{"formula": "Fm-3m tin telluride (110)/P4₂/mnm nickel fluoride (110) stack", "xc": "ML-r²SCAN+rVV10 with HSE06 band edges", "valence offset (film less substrate) [eV]": 3.90}
{"formula": "P-3m1 CaO₂H₂ (0001)/Pmc2₁ AlGaN₂ (010) [wurtzite (10-10)] stack", "xc": "ML-r²SCAN+rVV10 with HSE06 band edges", "valence offset (film less substrate) [eV]": -1.92}
{"formula": "Fm-3m magnesium oxide (100)/I4/mmm Ba₂ZrS₄ (001) stack", "xc": "ML-r²SCAN+rVV10 with HSE06 band edges", "valence offset (film less substrate) [eV]": -1.27}
{"formula": "P-3m1 magnesium iodide (01-11)/I4/mmm praseodymium oxytelluride (102) stack", "xc": "ML-r²SCAN+rVV10 with HSE06 band edges", "remark": "4f levels left out", "valence offset (film less substrate) [eV]": -2.04}
{"formula": "P213 RuSi(100) on F-43m YPtSb(110), fit 3", "xc": "ML-r²SCAN+rVV10 with HSE06 band edges", "valence offset (film less substrate) [eV]": -0.48}
{"formula": "F-43m AgI(111)A on R-3 In6WO12(0001)", "xc": "ML-r²SCAN+rVV10 with HSE06 band edges", "valence offset (film less substrate) [eV]": 2.25}
{"formula": "P4/nmm LaOBr(001) on F-43m AlSb(111)B", "xc": "ML-r²SCAN+rVV10 with HSE06 band edges", "valence offset (film less substrate) [eV]": -3.13}
{"formula": "F-43m cadmium telluride (110)/F-43m boron nitride (110) stack", "xc": "ML-r²SCAN+rVV10 with HSE06 band edges", "valence offset (film less substrate) [eV]": 2.05}
{"formula": "P6₃mc aluminum nitride (11-20)/P4₂/mnm zinc fluoride (100) stack", "xc": "ML-r²SCAN+rVV10 with HSE06 band edges", "valence offset (film less substrate) [eV]": 2.06}
{"formula": "Ia-3 gadolinium oxide (110)/F-43m copper(I) iodide (110) stack", "xc": "ML-r²SCAN+rVV10 with HSE06 band edges", "remark": "4f levels left out", "valence offset (film less substrate) [eV]": -2.07}
{"formula": "F-43m boron nitride (100)/R-3c gallium oxide (11-23) stack", "xc": "ML-r²SCAN+rVV10 with HSE06 band edges", "valence offset (film less substrate) [eV]": 2.80}
{"formula": "I4/mmm tin(IV) fluoride (001)/P4/nmm calcium hydride chloride (001) stack", "xc": "ML-r²SCAN+rVV10 with HSE06 band edges", "valence offset (film less substrate) [eV]": -4.89}